At the ML model of a dielectric-dependent hybrid with spin–orbit coupling level, Y0.5Bi0.5ScO3/CaSnO3 on LSAT(001) (remark: this method failed a lab check) shows a hole barrier from the first layer into the second of 1.9 eV.

According to an ML model of a dielectric-dependent hybrid with spin–orbit coupling, Ca0.5Pb0.5Hf0.25Sn0.75O3/K0.5Ag0.5NbO3 on KTa0.25Nb0.75O3(001) (remark: this method failed a lab check) has a hole barrier from the first layer into the second of 0.4 eV.

According to an ML model of a dielectric-dependent hybrid with spin–orbit coupling, the LaGa0.75Sc0.25O3/SrHf0.25Sn0.75O3 heterojunction (substrate: SrSn0.75Ti0.25O3(001)) (remark: this method failed a lab check) has a hole barrier from the first layer into the second of 0.7 eV.

According to an ML model of a dielectric-dependent hybrid with spin–orbit coupling, the LaAl0.25Y0.75O3/BaSnO3 heterojunction (substrate: PbHfO3(001)) (remark: this method failed a lab check) has a hole barrier from the first layer into the second of 0.5 eV.

According to an ML model of a dielectric-dependent hybrid with spin–orbit coupling, the β-Al0.25In0.25Ga1.5O3/β-Al0.5In0.5GaO3 heterojunction (substrate: β-AlGaO3(010)) (remark: this method failed a lab check) has a hole barrier from the first layer into the second of -0.2 eV.

According to an ML model of a dielectric-dependent hybrid with spin–orbit coupling, the CaSn0.25Ti0.75O3/Sr0.5Pb0.5Hf0.75Ge0.25O3 heterojunction (substrate: GdScO3(001)) (remark: this method failed a lab check) has a hole barrier from the first layer into the second of -1.0 eV.

At the ML model of a dielectric-dependent hybrid with spin–orbit coupling level, the β-AlIn0.25Ga0.75O3/β-Al0.75In0.5Ga0.75O3 heterojunction (substrate: β-Al1.25Ga0.75O3(001)) (remark: this method failed a lab check) shows a hole barrier from the first layer into the second of -0.3 eV.

According to an ML model of a dielectric-dependent hybrid with spin–orbit coupling, La0.5Bi0.5Al0.75Sc0.25O3/CaTiO3 on SrZrO3(001) (remark: this method failed a lab check) has a hole barrier from the first layer into the second of 0.0 eV.

At the ML model of a dielectric-dependent hybrid with spin–orbit coupling level, the LaInO3/BiYO3 heterojunction (substrate: YScO3(001)) (remark: this method failed a lab check) shows a hole barrier from the first layer into the second of -0.9 eV.

At the ML model of a dielectric-dependent hybrid with spin–orbit coupling level, the β-Al0.25In0.5Ga1.25O3/β-Al0.75In0.5Ga0.75O3 heterojunction (substrate: β-Al0.5Ga1.5O3(−201)) (remark: this method failed a lab check) shows a hole barrier from the first layer into the second of 0.1 eV.

At the ML model of a dielectric-dependent hybrid with spin–orbit coupling level, the PbGeO3/Ca0.5Pb0.5Sn0.5Ti0.5O3 heterojunction (substrate: SrTiO3(001)) (remark: this method failed a lab check) shows a hole barrier from the first layer into the second of -0.3 eV.

According to an ML model of a dielectric-dependent hybrid with spin–orbit coupling, the La0.5Y0.5Al0.5In0.5O3/SrSnO3 heterojunction (substrate: PbSn0.75Ti0.25O3(001)) (remark: this method failed a lab check) has a hole barrier from the first layer into the second of 0.5 eV.